All values below are estimates from a machine-learned model of what the named method would give, not calculations or measurements. Some random noise has been added.

Next is Pt_Mg-Pt_Mg in magnesium monoxide (No. 225), where ML-predicted HSE06 puts the Eb (neutral defects, energy cost of separating the pair) at about 1.2 eV.
The table lists the ML-predicted HSE06 binding energy (positive if they attract) (between neutral defects) for an O vacancy paired with Cl in an interstitial position in HfSiO$_4$ (No. 141) as 9.3 eV.
The ML-predicted HSE06 binding energy (positive if they attract) (between neutral defects) for the zirconium interstitial next to iron incorporated on the aluminum sublattice (Zr_{i}–Fe_{Al}) in alpha-alumina (R-3c, no. 167) is 4.6 eV.
Next is the H-C pair (H_O–C_O) in α-OSn (P4/nmm, No. 129), where ML-predicted HSE06 puts the pair binding energy (positive = bound) for neutral defects at about 1.3 eV.
The predicted complex binding energy for neutral defects (positive = bound) for interstitial ruthenium complexed with a copper monovacancy in cuprite (Cu2O), using ML-predicted HSE06, is 3.2 eV.
Next is a Hf–H defect pair (Hf_{Ge}–H_{i}) in rutile germania (P4_2/mnm), where ML-predicted HSE06 puts the binding energy for neutral pair from neutral constituents (positive = bound) at 0.9 eV.
Entry for the (Sᵢ–Mo_W) defect complex in 2H-tungsten diselenide: ML-predicted HSE06 binding energy for neutral pair from neutral constituents (positive = bound) = about 0.5 eV.
For a pair made of F incorporated on the O sublattice and interstitial B in ZrSiO4 (zirconium(IV) silicate) (No. 141), we find the ML-predicted HSE06 binding energy of the complex (positive = bound) for neutral pair from neutral constituents to be -0.5 eV.
